Surrogate-model predictions

Formula  System  Method  Neutral binding energy [eV]
ferroelectric orthorhombic HfO2  complex of N in place of one O atom and a Hf vacancy  surrogate HSE06  4.45